Estimates, from a fitted model

For each compound: ML-estimated volume per atom [Å³ per atom]; ML-estimated bulk modulus [GPa]
Ba2Mg: 48.2, 13
SbV3O9: 13.14, 59
Zn2AlCs2P3: 26.1, 32
ZnH30C12O2N2F6: 8.58, 12
Ca5Te4Se: 30.8, 43
V2S: 13.56, 150
Ce2GeBr2: 31.7, 27
CeH5Se2O8: 11.65, 36
CoMnSr2SeO3: 16.28, 80
Na3TeHO4: 14.01, 33
Fe2Hg: 14.72, 110
NbNdSr2O6: 14.60, 130
Ho2Ba3BPO10: 14.96, 110
TaCaSb: 24.6, 69
PdRu3: 13.87, 270
Cl6FeTi: 23.7, 15
Zr6CCl12: 23.2, 33
GeSr2Te4: 34.5, 27
YBaSi4N5O3: 12.87, 130
Ge6TeC6N: 17.04, 53
RbMn0.96Co0.04F3: 15.33, 68
PtNaCs2F6: 17.42, 35
K2CrH2Br5O: 24.4, 16
NaAlSe2O6 (I-42d): 12.81, 50